Surrogate-model predictions

| compound | theory | remark | work of separation [J/m²] |
|---|---|---|---|
| hexagonal Tc (0001) deposited on hexagonal TiB₂ (0001) | estimated r²SCAN+rVV10 | - | 5.81 |
| hexagonal Pd₂Ge (101̄0) deposited on cubic CdTe (110) | estimated r²SCAN+rVV10 | this method failed a lab check: work of separation | 1.26 |
| orthorhombic Sr₂Ta₂O₇ (010) deposited on tetragonal Cu₂ZnSnSe₄ (100) | estimated r²SCAN+rVV10 | - | 0.32 |
| cubic HfN (100) deposited on tetragonal MnIr (110) | estimated r²SCAN+rVV10 | - | 3.16 |
| bcc Ta (100) deposited on tetragonal TmOI (001) | estimated r²SCAN+rVV10 | this method failed a lab check: work of separation | 0.78 |
| fcc Rh (110) deposited on fcc Al (110) | estimated r²SCAN+rVV10 | - | 5.33 |
| cubic HfW₂ (111) deposited on hexagonal Hf (0001) | estimated r²SCAN+rVV10 | - | 6.23 |
| hexagonal VP (101̄0) deposited on zircon-type ZrSiO₄ (110) | estimated r²SCAN+rVV10 | this method failed a lab check: work of separation | 0.41 |
| P21212 Pd7Se4(100) on Fm-3m SrO(100) | estimated r²SCAN+rVV10 | this method failed a lab check: work of separation | 1.1 |
| Bi (0001) deposited on rutile-structured SnO₂ (100) | estimated r²SCAN+rVV10 | this method failed a lab check: a work of adhesion's change between two substrates | 0.51 |
| bcc W (110) deposited on tetragonal K₂PdCl₄ (001) | estimated r²SCAN+rVV10 | this method failed a lab check: work of separation | 0.2 |
| NiAl (110) deposited on rutile-structured RuO₂ (101) | estimated r²SCAN+rVV10 | this method has passed no lab check, and failed one on pairs that react | 2.96 |
| trigonal Sc₂C (0001) deposited on rhombohedral TlBiS₂ (101̄4) | estimated r²SCAN+rVV10 | this method failed a lab check: work of separation | 3 |
| hexagonal Ru₇B₃ (0001) deposited on orthorhombic La₃TaO₇ (110) | estimated r²SCAN+rVV10 | this method failed a lab check: work of separation | 2.24 |
| hexagonal Sc₅Ge₃ (101̄0) deposited on fcc Pt (100) | estimated r²SCAN+rVV10 | - | 5.35 |
| bcc Nb (100) deposited on tetragonal PbClF (001) | estimated r²SCAN+rVV10 | this method failed a lab check: work of separation | 1.36 |
| orthorhombic Nb₂C (100) deposited on tetragonal Rb₂CaH₄ (001) | estimated r²SCAN+rVV10 | this method failed a lab check: work of separation | 0.72 |
| cubic Ir (111) deposited on monoclinic Sc₂Si₂O₇ (110) | estimated r²SCAN+rVV10 | this method failed a lab check: work of separation | 1.09 |
| P42/mnm SnO2(110) on Fm-3m BaS(100) | estimated r²SCAN+rVV10 | - | 0.88 |
| orthorhombic PtSi (100) deposited on monoclinic V₂O₅ (001) | estimated r²SCAN+rVV10 | this method failed a lab check: work of separation | 1.64 |
| P63/mmc CuS(0001) on R-3m RbSmSe2(0001) | estimated r²SCAN+rVV10 | this method failed a lab check: work of separation | 0.42 |
| Im-3m K(100) on Fm-3m Pt(100) | estimated r²SCAN+rVV10 | - | 1.99 |
| tetragonal Ta₃B₂ (100) deposited on cubic NbC (100) | estimated r²SCAN+rVV10 | - | 4.47 |
| Cu3Au(111) on TiAl-ended Ti3AlN(001) (antiperovskite structure) | estimated r²SCAN+rVV10 | this method has passed no lab check, and failed one on pairs that react | 3.01 |
| orthorhombic AlGaN₂ (010) [wurtzite (10-10)] deposited on monoclinic BiVO₄ (110) | estimated r²SCAN+rVV10 | - | 1.04 |
| P4/mbm Nb3B2(110) on P63/mmc Hf3Al3C5(0001) | estimated r²SCAN+rVV10 | - | 3.62 |
| cubic HoTl (110) deposited on cubic Mg₂Sn (111) | estimated r²SCAN+rVV10 | this method failed a lab check: work of separation | 1.21 |
| bcc K (110) deposited on monoclinic CuAl (112̄) | estimated r²SCAN+rVV10 | - | 0.97 |
| perovskite Ti₃AlC (111) deposited on CsCl-type HoHg (110) | estimated r²SCAN+rVV10 | - | 2.93 |
| P6/mmm YCu5(0001) on F-43m AlSb(111)B | estimated r²SCAN+rVV10 | this method failed a lab check: work of separation | 2.3 |
| tetragonal Nb₃Si₂ (100) deposited on orthorhombic Fe₃Al₂Si₄ (010) | estimated r²SCAN+rVV10 | - | 4.15 |
| Cu3Au(111) on Ti-ended Ti2AlC(0001) (211 MAX structure) | estimated r²SCAN+rVV10 | this method has passed no lab check, and failed one on pairs that react | 4.12 |